Rough figures, taken from calculations and perturbed at random

* monoclinic HfO$_{2}$, Mg$_{\mathrm{Hf}}$–C$_{\mathrm{O}}$ center: approximate HSE06 E(2+/+) - E$_{VBM}$ 3.36 eV
* wurtzite AlN (P63mc), O on N's site next to Zn on Al's site: approximate HSE06 E$_{b}$ (positive = bound) for O$_{\mathrm{N}}^{+}$ + Zn$_{\mathrm{Al}}^{0}$ -> (O$_{\mathrm{N}}$-Zn$_{\mathrm{Al}}$)$^{+}$ 0.37 eV
* monoclinic Ga$_{2}$O$_{3}$, H$_{\mathrm{i}}$–F$_{\mathrm{O}}$ center: approximate HSE06 E$_{b}$ (positive = bound) for neutral pair from neutral constituents 0.43 eV
* GaN, Mg$_{\mathrm{Ga}}$–Mg$_{\mathrm{Ga}}$ center: approximate HSE06 E(-/2-) - E$_{VBM}$ 0.77 eV
* α-Al$_{2}$O$_{3}$ (R$\bar{3}$c), H$_{\mathrm{i}}$–Ga$_{\mathrm{Al}}$ center: approximate HSE06 (remark: some electrons of Ga_Al–H_i(-2) may be the host's own; Ga_Al–H_i(-3) has rearranged away from the named sites; some electrons of Ga_Al–H_i(-3) may be the host's own) E(2-/3-) - E$_{VBM}$ 7.82 eV
* ZnTe (F-43m), N on Te's site next to N on Te's site: approximate HSE06 (remark: the host may rearrange around N_Te–N_Te(+2)) E$_{b}$ (positive = bound) for N$_{\mathrm{Te}}^{-}$ + N$_{\mathrm{Te}}^{-}$ + 4 h⁺ -> (N$_{\mathrm{Te}}$-N$_{\mathrm{Te}}$)$^{2+}$ 2.25 eV
* HfZrO4 (Pc), C on O's site next to interstitial H, an ordered alloy: approximate HSE06 E$_{b}$ (positive = bound) for Fermi level at the conduction band minimum -0.18 eV